Machine-learning estimates, not calculations

Crystal, System, Method, Remark, (-2/-3) charge transition level below the CBM [eV]
m-HfO2, Mo_Hf-Sn_Hf associate, ML-HSE06, shallow levels aren't counted, 0.67